Properties predicted by machine learning for real and hypothetical materials.

With ML-r2SCAN, we obtain for amorphous In74Ge26 oxide (remark: a learned potential made the glass) a static dielectric constant of 14.3. With ML-r2SCAN, we obtain for amorphous Sn67In20Hf10W3 oxide (remark: a learned potential made the glass) a static dielectric constant of 15.4. Calculations on a-TiO2-La2O3 (molar ratio 66.7:33.3) with ML-r2SCAN (remark: a learned potential made the glass) yield a static dielectric constant of 24.8. Calculations on amorphous In54Zn33Sn13 oxide with ML-r2SCAN (remark: a learned potential made the glass) yield a static dielectric constant of 15.3. With ML-r2SCAN, we obtain for amorphous Y76Ni24 oxynitride with 5% N (remark: a learned potential made the glass) a static dielectric constant of 18.4. With ML-r2SCAN, we obtain for a-B2O3-SiO2 (37.4 mol% SiO2, balance B2O3) (remark: a learned potential made the glass) a static dielectric constant of 3.64. With ML-r2SCAN, we obtain for amorphous Sb31Ge19S50 (remark: a learned potential made the glass) a static dielectric constant of 17.4. With ML-r2SCAN, we obtain for amorphous Ti85Na15 oxide (remark: a learned potential made the glass) a static dielectric constant of 28.0.